Crystal & Symmetry & Theory & Remark & Result \\
\hline
aluminum in tungsten at 700 K & - & ML-r²SCAN & - & free energy of segregation to grain boundaries -0.5 eV \\
ZrSiTe contact to monolayer BiOBr & - & ML-r2SCAN+rVV10 with HSE06 band edges & this method failed a lab check & electron barrier 0.0 eV \\
SrLa$_4$AsPt$_8$ & #11 & ML-r²SCAN & - & resistivity at 300 K 59 μΩ cm \\
Mn5Si3-type Ti$_5$Si$_3$(10$\bar{1}$0) contact to zircon-type CaCrO$_4$(101) & - & ML-r2SCAN+rVV10 with HSE06 band edges & this method failed a lab check & electron barrier 0.1 eV \\